{"formula": "a-GeSiSe (atomic ratio Ge:Si:Se = 25:54:21)", "xc": "ML-r²SCAN with HSE06's shift", "remark": "a learned potential made the glass; this method failed a lab check", "estimated E_Tauc [eV]": 1.09}
{"formula": "a-Si21.1Ti9.2Nb2.6O67.1", "xc": "ML-r²SCAN with HSE06's shift", "remark": "a learned potential made the glass; this method failed a lab check", "estimated E_Tauc [eV]": 4.73}
{"formula": "a-AlAsSe (atomic ratio Al:As:Se = 10:77:13)", "xc": "ML-r²SCAN with HSE06's shift", "remark": "a learned potential made the glass; this method failed a lab check", "estimated E_Tauc [eV]": 1.05}
{"formula": "a-Si25Ba9.4P1.8O63.8", "xc": "ML-r²SCAN with HSE06's shift", "remark": "a learned potential made the glass; this method failed a lab check", "estimated E_Tauc [eV]": 6.40}
{"formula": "a-Hf24.1Ta4.3La3.3Sc1.7O66.6", "xc": "ML-r²SCAN with HSE06's shift", "remark": "a learned potential made the glass; this method failed a lab check", "estimated E_Tauc [eV]": 5.15}
{"formula": "a-Al11.5Si10.8Ge10B3.6O64.2", "xc": "ML-r²SCAN with HSE06's shift", "remark": "a learned potential made the glass; this method failed a lab check", "estimated E_Tauc [eV]": 5.27}
{"formula": "a-Si–Zr–O–N (28.6 at.% Si, 7.2 at.% Zr, 49.4 at.% O and 14.8 at.% N)", "xc": "ML-r²SCAN with HSE06's shift", "remark": "a learned potential made the glass; this method failed a lab check", "estimated E_Tauc [eV]": 4.34}
{"formula": "amorphous S57Si43 oxide", "xc": "ML-r²SCAN with HSE06's shift", "remark": "a learned potential made the glass; this method failed a lab check", "estimated E_Tauc [eV]": 7.05}
{"formula": "a-TiGeAsSb (atomic ratio Ti:Ge:As:Sb = 57:17:18:8)", "xc": "ML-r²SCAN with HSE06's shift", "remark": "a learned potential made the glass; this method failed a lab check", "estimated E_Tauc [eV]": 2.61}
{"formula": "a-LaGeS (atomic ratio La:Ge:S = 3:63:34)", "xc": "ML-r²SCAN with HSE06's shift", "remark": "a learned potential made the glass; this method failed a lab check", "estimated E_Tauc [eV]": 0.62}
{"formula": "a-Hf14.5Si12.8Al7.3O65.5", "xc": "ML-r²SCAN with HSE06's shift", "remark": "a learned potential made the glass; this method failed a lab check", "estimated E_Tauc [eV]": 5.96}
{"formula": "a-GeSbTeS (atomic ratio Ge:Sb:Te:S = 7:47:19:27)", "xc": "ML-r²SCAN with HSE06's shift", "remark": "a learned potential made the glass; this method failed a lab check", "estimated E_Tauc [eV]": 0.60}
{"formula": "amorphous Si63Ta26Ti11 oxide", "xc": "ML-r²SCAN with HSE06's shift", "remark": "a learned potential made the glass; this method failed a lab check", "estimated E_Tauc [eV]": 4.87}
{"formula": "a-Si10.7Hf8.8Ta7.5Nb4.4O68.7", "xc": "ML-r²SCAN with HSE06's shift", "remark": "a learned potential made the glass; this method failed a lab check", "estimated E_Tauc [eV]": 4.67}
{"formula": "a-AsTeSe (atomic ratio As:Te:Se = 5:26:69)", "xc": "ML-r²SCAN with HSE06's shift", "remark": "a learned potential made the glass; this method failed a lab check", "estimated E_Tauc [eV]": 0.96}
{"formula": "a-Sr19.8Y18.9La5.3O56", "xc": "ML-r²SCAN with HSE06's shift", "remark": "a learned potential made the glass; this method failed a lab check", "estimated E_Tauc [eV]": 4.56}